La2HfMg4Sc7 in P4/mmm by ML-r2SCAN => best-axis ρλ 19 ×10⁻¹⁶ Ω m²
MnNiBeSi in P2_1 by ML-r2SCAN => energy gain of the FM state over the most stable alternative spin configuration -42 meV per magnetic atom